Estimates, from a fitted model

# ML-estimated band gap [electron volts]; ML-estimated volume per atom [Å³]; ML-estimated high-frequency dielectric constant; ML-estimated melting point [K]
Co(SnP)$_3$ = 0.48 19.91 22.4 1024
TbBiW2O9 = 3.26 13.87 4.93 1483
GaAs0.17P0.83 = 2.13 20.6 9.3 1594
B1.95Al0.05S3 = 2.87 19.69 4.82 780
PbS$_{0.9996}$I$_{0.0004}$ = 0.39 26.1 17.5 1395
Na$_{0.5}$GePbCd$_{0.75}$S$_4$ = 2.23 23.8 6.6 1041
As$_{0.04}$Sb$_{1.96}$S$_3$ (Pnma) = 1.71 24.4 12.0 810
cerium praseodymium oxide (Ce$_{10.05}$Pr$_{0.95}$O$_{20}$) = 3.24 13.81 5.4 2682
CsNb$_2$PO$_{10}$ = 3.33 16.04 3.67 1278
Mg$_3$AgPS$_6$ = 3.08 21.0 4.76 1228
Tl$_2$Zr$_{0.95}$Hf$_{0.05}$CuS$_4$ = 1.35 23.0 8.4 1152
Rb$_4$MnSb$_2$Cl$_{12}$ (C2/m) = 2.59 30.1 3.47 784
In$_{0.43}$Dy$_{0.57}$SeI = 2.21 34.0 5.4 1183
silver lithium scandium oxide (Ag$_{0.99}$Li$_{0.01}$ScO$_2$) = 3.93 13.77 5.1 1996
Nd$_4$GeSe$_7$ = 1.64 25.1 9.3 1576
indium telluride (InTe$_2$) = 0.88 32.6 13.7 879
calcium neodymium lanthanum oxide (Ca$_5$Nd$_{4.2}$La$_{9.8}$O$_{26}$) = 5.00 15.58 4.21 2356
rhenium thallium chloride (ReTl$_2$Cl$_6$) = 2.08 26.4 4.25 749
ZnSiBN3 = 4.88 9.38 4.35 1752
gallium thallium selenide (Ga$_{1.85}$Tl$_{0.49}$Se$_{2.51}$) = 2.10 25.6 7.0 1121
barium samarium titanium oxide (BaSm$_2$TiO$_6$) = 3.55 14.27 4.55 2333
cadmium strontium oxide (Cd$_{0.25}$Sr$_{0.75}$O) = 3.52 15.92 3.91 2127
strontium barium fluoride (Sr$_{0.3}$Ba$_{0.7}$F$_2$) = 10.35 18.62 2.13 1575
Ba$_2$Te$_4$Ge = 1.07 37.1 7.2 1284